## Cu$_3$Ge$_2$Nb$_2$O$_{12}$ [C2/m, No. 12]
ML-r2SCAN+U results
bulk modulus: 225 GPa